We used a machine-learned model to estimate what the named method would give for every value below; these are not calculations or measurements. Some random noise has been added.

Checked the estimated r2SCAN relaxed separation work for an overlayer of Na(110) on ZrO2(111) (baddeleyite structure) with B at 1.38 monolayer coverage at the buried interface (remark: not checked against measurements) and got 0.53 J/m².
With the estimated r2SCAN+rVV10 functional, the interfacial work of separation for the interface between Ir(111) and rock salt-type SrO(110) containing B at 1/3 monolayer coverage (remark: this method failed a lab check: a work of adhesion's change between two substrates) works out to 3.1 J/m².
Estimated r2SCAN | Pt(111) bonded to Li2SiO3(100) (lithium metasilicate structure) with 3.0 S atoms per square nanometre in between (remark: not checked against measurements) | work of separation | 0.1 J/m²
The relaxed film-substrate work of separation for Fe(110) deposited over N at 7.6 atoms per nm² on NaCl(110) (rock salt structure) (remark: this method failed a lab check: a work of adhesion's change between two substrates), according to estimated r2SCAN+rVV10, is about 0.57 J/m2.
The estimated r2SCAN result for the interfacial work of separation of an interface holding 13.7 atoms of Cr per square nanometre between RuAl(110) and rock salt-type NaCl(110) (remark: not checked against measurements) is 0.5 J/m².
The estimated r2SCAN+rVV10 prediction for the relaxed film-substrate work of separation of NiAl(110) on Ta-ended CuAl2-type Ta2B(001) with N at a coverage of 0.42 ML trapped beneath the film (remark: this method has passed no lab check, and failed one on pairs that react) is about 2.0 J/m2.
The entry for MnP-type NiSi(111) coated with Bi(0001), with 5.3 atoms of Cl per square nanometre at the boundary (remark: not checked against measurements) records the estimated r2SCAN interfacial work of separation as 0.2 J/m2.
Within the estimated r2SCAN approximation, the impurity-modified work of separation for an overlayer of RuAl(110) on In2O3(110) (bixbyite structure) with 2.8 atoms/nm² of Ti at the buried interface (remark: not checked against measurements) takes the value 2.3 J/m².
In estimated r2SCAN+rVV10, the work of separation associated with the Sr(001)/Ti-ended Ti5Si3(0001) (Mn5Si3 structure) stack with H at an areal density of 2.1 nm^-2 between the layers (remark: this method has passed no lab check, and failed one on pairs that react) is 1.4 J/m².
Note that the estimated r2SCAN+rVV10 work of separation (relaxed separated slabs minus the joined interface, per unit area, with the impurity on its preferred side) for Ag(111)/Mo-ended Mo3Si(001) (A15 structure) with an amount of H equivalent to 0.45 ML between film and substrate (remark: this method has passed no lab check, and failed one on pairs that react) is about 1.6 J/m².
Turning to Mo(110) on ZrN(110) (rock salt structure) with an amount of C equivalent to 1 ML where the two meet (remark: this method has passed no lab check, and failed one on pairs that react), the estimated r2SCAN+rVV10 relaxed work of separation (cost per unit area of detaching the film, with the impurity on the more favourable face) amounts to 3.70 J/m².
Applied to Pt(111) on GeO2(110) (rutile structure) with 0.17 ML of S trapped beneath the film (remark: this method failed a lab check: a work of adhesion's change between two substrates), estimated r2SCAN+rVV10 gives the relaxed work of separation (cost per unit area of detaching the film, with the impurity on the more favourable face) as about 0.6 J/m².
[estimated r2SCAN] The work of separation after relaxation for the Cu(111)/SiO2(101) (α-cristobalite structure) interface with a sheet density of 9.8e14 Cl atoms per cm² (remark: not checked against measurements) is 0.0 J/m2.
The interfacial work of separation that estimated r2SCAN assigns to the Bi(0001)/Al-ended 211 MAX-type Nb2AlC(0001) stack with Mn at a coverage of 1.29 ML between the layers (remark: not checked against measurements) is 1.46 J/m2.
System: the NiAl(110)/anti-rutile-type Ti2N(110) interface with 11.1 atoms of F per square nanometre (remark: not checked against measurements); functional: estimated r2SCAN; interfacial work of separation (both surfaces relaxed, impurity retained by the one that binds it more strongly): 0.01 J/m2.
For the interfacial work of separation (both surfaces relaxed, impurity retained by the one that binds it more strongly) for V(110)/V-ended V2AlC(0001) (211 MAX structure) with 12.2 atoms/nm² of H between film and substrate (remark: this method has passed no lab check, and failed one on pairs that react), the estimated r2SCAN+rVV10 value is about 3.94 J/m².
Estimated r2SCAN+rVV10 puts the relaxed separation work for the Rh(111)/α-cristobalite-type SiO2(111) junction incorporating C at a dose of 5.7e14 cm^-2 (remark: this method failed a lab check: a work of adhesion's change between two substrates) at 0.8 J/m².
With exchange and correlation described by estimated r2SCAN, the relaxed film-substrate work of separation for the Sn(100)/Al-ended 211 MAX-type V2AlC(0001) junction incorporating a sheet density of 3.5e14 Ti atoms per cm² (remark: not checked against measurements) is about 1.79 J/m².
